Calculated results with some random noise added

monoclinic HfO2 (space group P21/c), Al on Hf's site next to Ca on Hf's site by approximate HSE06 (remark: the host may rearrange around Al_Hf–Ca_Hf(-1)) → -1/-3 level relative to the VBM 1.78 eV